| crystal | symmetry | theory | r2SCAN band gap with spin-orbit coupling [eV] |
|---|---|---|---|
| Hg2Pt3O8 | R-3m | ML-r2SCAN + SOC | 0.9 |
| monoclinic HfBaK3GeAsS8 | P2/m | ML-r2SCAN + SOC | 2.0 |